Surrogate-model predictions for real and hypothetical materials:

Ta5La4 (I4/mmm), (211) surface | ML-r²SCAN | surface energy per unit area 1.03 J/m2
ZrRe2CoB3(221) surface (Cmcm, No. 63) | ML-r²SCAN | surface energy per unit area 2.75 J/m2
RhGa8Si7Sb16(102) surface (I-4, No. 82) | ML-GGA-PBEsol | surface energy per unit area 0.65 J/m2
Mo4AsP2 (P-62m), (0001) surface | ML-r²SCAN | surface energy per unit area 1.95 J/m2
Co2InPt(111) surface (Fm-3m, No. 225) | ML-r²SCAN | surface energy per unit area 1.42 J/m2
Ag3C12I4N2F9 (P21/c), (001) surface | ML-r²SCAN+D4 | surface energy per unit area 0.11 J/m2
Ni5Ru2Zn(001) surface (P4/mmm, No. 123) | ML-r²SCAN | surface energy per unit area 2.10 J/m2
YZn11Ga (C2/m), (201) surface | ML-r²SCAN | surface energy per unit area 1.04 J/m2